Estimates, from a fitted model

Columns: ML-estimated v_L [m/s]; ML-estimated characteristic Debye temperature [K]
K8Zn8.35Cu9.65Sb28 | 3400 204
HI0.94Br0.06 (Fmmm) | 2000 110
BRh2 | 5650 371
Cu0.17Ag0.83InTe2 | 3200 165
Mg0.82Tl0.18B2 | 9000 791
GaGe2Rb5 | 2600 137
Ag3GaS2Te | 3100 164
Cu0.45Ag0.55InTe2 | 3300 174
Se8Co | 2800 172
GeC1.017B0.0135Ga0.0015 | 8000 724
BiCsV | 2300 123
MgO6Pd2Sr | 5988 430
CdSb2Sr2 | 3500 211
Al0.25Ga0.75F3 | 5000 475
CrSnTe3 | 2800 181
Ge2NdPd2 | 4400 286
InNdSb2 | 3600 217
Cu2.92Ag0.08InSe4 | 3900 213
FMnZr | 5602 390
Pd4Sb4.68Si7.32 (Im-3) | 5000 296
In0.98Ga0.02As (F-43m) | 4200 244
N13Sb3Sn8 | 6099 444
Cr0.95Ba0.05GeTe3 | 2900 197
Co0.18LuNi0.82Sb | 4400 307
Zr1.0304Ta0.0896Pt0.98Sb0.9 | 4300 240
KFe1.84Co0.16As2 | 3800 232
HoLaS2TbTe3 | 3800 217
Ce0.92La0.08B6 | 8000 680
H2O5TiZn2 (Imm2) | 5601 381
GaGeTe3 | 2900 181
BrFe5O7 (Cmce) | 5956 407